ML-DFT-r2SCAN gives PmRh2Pt4AuAl4 (I4/mmm) a total density of states (TDOS) at E_F of 0.26 per eV per atom.